Surrogate-model predictions

* wurtzite AlN (P63mc), B on Al's site next to K on Al's site: ML-DFT-HSE06 binding energy (positive if they attract) (B_Al(0) + K_Al(+1) → B_Al–K_Al(+1)) 1.39 eV
* low quartz (SiO₂), Si-site C complexed with Si-site Y: ML-predicted DFT-HSE06 binding energy (positive if they attract) (C_Si(+1) + Y_Si(+1) → C_Si–Y_Si(+2)) 0.99 eV
* 2H-WSe2 (P63/mmc), B on W's site next to N on Se's site: ML-predicted DFT-HSE06 (remark: shallow levels aren't counted) transition level below conduction band (0/-1) 1.13 eV
* monoclinic ZrO2 (P21/c), Sb on Zr's site next to interstitial C: ML-DFT-HSE06 (remark: shallow levels aren't counted) transition level above valence band (+5/+3) 2.37 eV
* cubic CeO₂, Ce-site In complexed with a Ce vacancy: surrogate DFT-HSE06 binding energy (positive if they attract) (between neutral defects) 1.04 eV
* ordered zinc-blende SiGe (F-43m), diffusion of interstitial S, charge state +1: ML-DFT-HSE06 migration barrier 1.49 eV
* monoclinic HfO₂, Li interstitial complexed with a Ni interstitial: ML-DFT-HSE06 binding energy (positive if they attract) (Li_i(+1) + Ni_i(-1) → Li_i–Ni_i(0)) 0.55 eV
* diamond-cubic Si (Fd-3m), diffusion of interstitial Cl, charge state -1: ML-predicted DFT-r2SCAN migration barrier 1.29 eV
* molybdenite (MoS₂) (P6₃/mmc), Mo-site Ba complexed with Mo-site Li: ML-DFT-HSE06 binding energy (positive if they attract) (between neutral defects) 2.35 eV
* zinc-blende GaAs (F-43m), Ca on Ga's site next to Li on Ga's site: surrogate DFT-HSE06 binding energy (positive if they attract) (Ca_Ga(-1) + Li_Ga(0) → Ca_Ga–Li_Ga(-1)) 0.33 eV
* alpha-Al₂O₃, H interstitial complexed with a Na interstitial: ML-estimated DFT-HSE06 (remark: shallow levels aren't counted) transition level below conduction band (0/-2) 0.04 eV
* zircon-type HfSiO₄, oxygen divacancy: surrogate DFT-HSE06 (remark: shallow levels aren't counted) transition level above valence band (+2/0) 3.53 eV
* monoclinic Ga₂O₃, Ga-site K complexed with a H interstitial: ML-DFT-HSE06 binding energy (positive if they attract) (between neutral defects) 3.9 eV
* β-Si₃N₄, Si-site Sb complexed with Si-site Sc: ML-DFT-HSE06 binding energy (positive if they attract) (Sb_Si(+1) + Sc_Si(0) → Sb_Si–Sc_Si(+1)) 0.23 eV
* bixbyite In₂O₃ (Ia-3), In-site Sc complexed with a F interstitial: ML-estimated DFT-HSE06 binding energy (positive if they attract) (Fermi level at the host's own trapped hole's level) 0.44 eV
* C (Fd-3m), Y on C's site next to interstitial Cu: surrogate DFT-HSE06 binding energy (positive if they attract) (Y_C(-1) + Cu_i(0) → Y_C–Cu_i(-1)) 1.26 eV
* rutile GeO2 (P42/mnm), N on O's site next to interstitial K: ML-estimated DFT-HSE06 binding energy (positive if they attract) (N_O(+5) + K_i(+1) → N_O–K_i(+6)) -1.14 eV
* 4H-SiC, C-site Al complexed with C-site P: surrogate DFT-HSE06 (remark: shallow levels aren't counted) transition level below conduction band (+1/0) 2.01 eV
* zinc-blende BN, Cu interstitial complexed with a Fe interstitial: ML-estimated DFT-HSE06 binding energy (positive if they attract) (Cu_i(+1) + Fe_i(0) → Cu_i–Fe_i(+1)) 0.92 eV
* wurtzite GaN (P6₃mc), Ga-site La complexed with a Cr interstitial: estimated DFT-HSE06 binding energy (positive if they attract) (La_Ga(0) + Cr_i(+3) → La_Ga–Cr_i(+3)) 0.34 eV
* ZrSiO₄ (I4₁/amd), Si-site Ge complexed with Si-site P: ML-predicted DFT-HSE06 binding energy (positive if they attract) (Ge_Si(-2) + P_Si(-1) → Ge_Si–P_Si(-3)) -0.05 eV
* InGaZnO₄ (P2/m), O-site P complexed with Ga-site Sc, long-range-ordered alloy: ML-DFT-HSE06 (remark: shallow levels aren't counted) transition level above valence band (+1/0) 2.04 eV
* fluorite CaF₂, Ca-site In complexed with Ca-site Y: surrogate DFT-HSE06 (remark: shallow levels aren't counted) transition level above valence band (0/-2) 9.14 eV
* zincite (ZnO), O-site C complexed with an O vacancy: estimated DFT-HSE06 binding energy (positive if they attract) (C_O(0) + v_O(+2) → C_O–v_O(+2)) 0.29 eV
* HfZrO4 (Pc), Re on Zr's site next to interstitial H, an ordered alloy: ML-DFT-HSE06 (remark: shallow levels aren't counted) transition level below conduction band (-1/-2) 0.95 eV